Machine-learning estimates, not calculations

Within ML-predicted r2SCAN+rVV10, an InGaN$_{2}$(010) [Pmc2$_{1}$] [wurtzite (10-10)]/KI(100) [Fm-3m] stack is found to have a work of separation of 0.43 J/m^2.
Within ML-predicted r2SCAN+rVV10, a Cr$_{2}$AlC(0001) [P6$_{3}$/mmc]/UO$_{3}$(100) [Pm-3m] stack (remark: this method failed a lab check: work of separation) is found to have a work of separation of 2.04 J/m^2.
Within ML-predicted r2SCAN+rVV10, a Bi(01-15) [R-3m]/Ca$_{4}$P$_{2}$O(101) [I4/mmm] stack (remark: this method failed a lab check: work of separation) is found to have a work of separation of 1.01 J/m^2.
Within ML-predicted r2SCAN+rVV10, a WC(10-11) [P-6m2]/AlAs(110) [F-43m] stack (remark: this method failed a lab check: work of separation) is found to have a work of separation of 2.33 J/m^2.
Within ML-predicted r2SCAN+rVV10, a BN(0001) [P6$_{3}$/mmc]/Ca$_{2}$SnO$_{4}$(111) [Pbam] stack is found to have a work of separation of 0.54 J/m^2.
Within ML-predicted r2SCAN+rVV10, R-3m Ba3V2O8(0001) on P-3m1 CaMg2As2(0001) is found to have a work of separation of 0.62 J/m^2.
an In(001) [I4/mmm]/Lu$_{2}$Ti$_{2}$O$_{7}$(100) [Fd-3m] stack was studied in ML-predicted r2SCAN+rVV10 (remark: this method failed a lab check: work of separation), where its work of separation equals 0.72 J/m^2.
Within ML-predicted r2SCAN+rVV10, Ce(001) on Ti-ended CaTiO$_{3}$(010) (remark: this method failed a lab check: a work of adhesion's change between two substrates) is found to have a work of separation of 2.29 J/m^2.
Within ML-predicted r2SCAN+rVV10, P63mc MoN(10-11) on Fdd2 Sr3As4(010) (remark: this method failed a lab check: work of separation) is found to have a work of separation of 1.75 J/m^2.
Fm-3m Cu(100) on Pbcn CaNb2O6(010) was studied in ML-predicted r2SCAN+rVV10 (remark: this method failed a lab check: work of separation), where its work of separation equals 1.01 J/m^2.
Within ML-predicted r2SCAN+rVV10, R-3c Ga2O3(01-12) on Ama2 Sr2GeSe4(010) is found to have a work of separation of 0.84 J/m^2.
Within ML-predicted r2SCAN+rVV10, a ZrB$_{12}$(110) [Fm-3m]/HfO$_{2}$(010) [Pbca] stack (remark: this method failed a lab check: work of separation) is found to have a work of separation of 2.74 J/m^2.
an YbSi$_{2}$(10-11) [P6/mmm]/NbAs(101) [I4$_{1}$md] stack was studied in ML-predicted r2SCAN+rVV10, where its work of separation equals 2.22 J/m^2.
Ti(0001) on Hf-ended SrHfO3(010) (orthorhombic perovskite structure) was studied in ML-predicted r2SCAN+rVV10 (remark: this method failed a lab check: a work of adhesion's change between two substrates), where its work of separation equals 2.35 J/m^2.
Within ML-predicted r2SCAN+rVV10, a NiSb$_{2}$(110) [Pnnm]/LaH$_{2}$(110) [Fm-3m] stack is found to have a work of separation of 1.62 J/m^2.
Within ML-predicted r2SCAN+rVV10, a CoSn$_{2}$(100) [I4/mcm]/KLaO$_{2}$(0001) [R-3m] stack (remark: this method failed a lab check: work of separation) is found to have a work of separation of 0.42 J/m^2.
a SmRh(111) [Pm-3m]/PbSe(100) [Fm-3m] stack was studied in ML-predicted r2SCAN+rVV10 (remark: this method failed a lab check: work of separation), where its work of separation equals 1.81 J/m^2.
Ca(111) on PbWO$_{4}$(101) was studied in ML-predicted r2SCAN+rVV10 (remark: this method failed a lab check: a work of adhesion's change between two substrates), where its work of separation equals 1.35 J/m^2.
Within ML-predicted r2SCAN+rVV10, Pnma Ni2Si(001) on P63mc AlN(11-20) (remark: this method failed a lab check: work of separation) is found to have a work of separation of 2.18 J/m^2.
P4/mbm Hf3Si2(100) on Pm-3m MgAg(110) was studied in ML-predicted r2SCAN+rVV10, where its work of separation equals 2.36 J/m^2.
Within ML-predicted r2SCAN+rVV10, a Nb$_{3}$Au(100) [Pm-3n]/ScGe(111) [Cmcm] stack is found to have a work of separation of 3.07 J/m^2.
Within ML-predicted r2SCAN+rVV10, a VN(100) [Fm-3m]/SrF$_{2}$(111) [Fm-3m] stack (remark: this method failed a lab check: work of separation) is found to have a work of separation of 0.61 J/m^2.
Within ML-predicted r2SCAN+rVV10, a Cr(100) [Im-3m]/Na$_{2}$PtO$_{2}$(010) [Immm] stack (remark: this method failed a lab check: work of separation) is found to have a work of separation of 1.87 J/m^2.
Within ML-predicted r2SCAN+rVV10, Pt(001) on ZnO(11−20) (wurtzite structure) (remark: this method failed a lab check: a work of adhesion's change between two substrates) is found to have a work of separation of 1.65 J/m^2.
Within ML-predicted r2SCAN+rVV10, a LiPb(01-12) [R-3m]/YZn(111) [Pm-3m] stack is found to have a work of separation of 1.58 J/m^2.
Within ML-predicted r2SCAN+rVV10, CuPd(110) on Bi2O3(−101) (bismite structure) (remark: this method failed a lab check: a work of adhesion's change between two substrates) is found to have a work of separation of 1.08 J/m^2.
Within ML-predicted r2SCAN+rVV10, Fm-3m La(100) on P2/c ScTaO4(110) (remark: this method failed a lab check: work of separation) is found to have a work of separation of 1.72 J/m^2.
Within ML-predicted r2SCAN+rVV10, Pnma HfSi(001) on P6/mmm CoSn(20-21) is found to have a work of separation of 2.69 J/m^2.
a V(110) [Im-3m]/PtAs$_{2}$(110) [Pa-3] stack was studied in ML-predicted r2SCAN+rVV10 (remark: this method failed a lab check: work of separation), where its work of separation equals 3.99 J/m^2.
Fm-3m Ir(100) on I-42d CuGaTe2(103) was studied in ML-predicted r2SCAN+rVV10 (remark: this method failed a lab check: work of separation), where its work of separation equals 2.95 J/m^2.
Within ML-predicted r2SCAN+rVV10, Ce(001) on ZnF$_{2}$(110) (remark: this method failed a lab check: a work of adhesion's change between two substrates) is found to have a work of separation of 1.74 J/m^2.
a Na(110) [Im-3m]/NaInS$_{2}$(10-11) [R-3m] stack was studied in ML-predicted r2SCAN+rVV10 (remark: this method failed a lab check: work of separation), where its work of separation equals 0.74 J/m^2.